1. ErH₂ contact on InGaP₂(001): ML-r2SCAN with HSE06 band edges (remark: this method failed a lab check; 4f levels left out) electron barrier 0.5 eV
2. TiPt$_{3}$/α-Ga$_{2}$O$_{3}$ (11$\bar{2}$0): ML-r2SCAN with HSE06 band edges (remark: this method failed a lab check) electron barrier 1.0 eV
3. Hf$_{5}$Ge$_{3}$/H-terminated diamond (111): ML-r2SCAN with HSE06 band edges (remark: this method failed a lab check) electron barrier 4.8 eV
4. Pt$_{3}$In/CdSe (0001): ML-r2SCAN with HSE06 band edges (remark: this method failed a lab check) electron barrier 0.1 eV
5. Ni$_{3}$Si/AlGaAs$_{2}$ (110): ML-r2SCAN with HSE06 band edges (remark: this method failed a lab check) electron barrier 0.8 eV
6. Ti$_{2}$Pd$_{3}$/6H-SiC (0001): ML-r2SCAN with HSE06 band edges (remark: this method failed a lab check) electron barrier 1.2 eV
7. ScPd/6H-SiC (0001): ML-r2SCAN with HSE06 band edges (remark: this method failed a lab check) electron barrier 1.1 eV
8. Ti$_{3}$Cu$_{4}$/4H-SiC (0001): ML-r2SCAN with HSE06 band edges (remark: this method failed a lab check) electron barrier 1.2 eV
9. TaNi$_{2}$/InGaP$_{2}$ (110): ML-r2SCAN with HSE06 band edges (remark: this method failed a lab check) electron barrier 0.8 eV
10. Nb3Sn on H-terminated diamond(110): ML-r2SCAN with HSE06 band edges (remark: this method failed a lab check) electron barrier 4.9 eV
11. Ti$_{3}$Sb/Si (111): ML-r2SCAN with HSE06 band edges (remark: this method failed a lab check) electron barrier 0.3 eV
12. Ta$_{2}$Ni/Si (100), with P segregated at the interface: ML-r2SCAN with HSE06 band edges (remark: this method failed a lab check) electron barrier 0.4 eV
13. VSn$_{2}$/Ge (111): ML-r2SCAN with HSE06 band edges (remark: this method failed a lab check) electron barrier 0.7 eV
14. Ta2Ni on InAlAs2(001): ML-r2SCAN with HSE06 band edges (remark: this method failed a lab check) electron barrier 0.7 eV
15. RhAs/H-terminated diamond (111): ML-r2SCAN with HSE06 band edges (remark: this method failed a lab check) electron barrier 4.8 eV
16. Zr$_{2}$Pd/c-BN (001): ML-r2SCAN with HSE06 band edges (remark: this method failed a lab check) electron barrier 3.2 eV
17. TaB/InAlP$_{2}$ (001): ML-r2SCAN with HSE06 band edges (remark: this method failed a lab check) electron barrier 1.1 eV
18. Zr$_{2}$Ga/β-Ga$_{2}$O$_{3}$ (001): ML-r2SCAN with HSE06 band edges (remark: this method failed a lab check) electron barrier 0.0 eV
19. ZrB$_{2}$/H-terminated diamond (100): ML-r2SCAN with HSE06 band edges (remark: this method failed a lab check) electron barrier 4.5 eV
20. Ta$_{2}$Co/Si (111): ML-r2SCAN with HSE06 band edges (remark: this method failed a lab check) electron barrier 0.5 eV
21. MgEr on Cd2SeTe(110): ML-r2SCAN with HSE06 band edges (remark: this method failed a lab check; 4f levels left out) electron barrier -0.3 eV
22. IrTe2 on AlP(001): ML-r2SCAN with HSE06 band edges (remark: this method failed a lab check) electron barrier 0.9 eV
23. Ir/N-terminated diamond (100): ML-r2SCAN with HSE06 band edges (remark: this method failed a lab check) electron barrier 3.2 eV
24. ZrGa/GaSb (110): ML-r2SCAN with HSE06 band edges (remark: this method failed a lab check) electron barrier 0.3 eV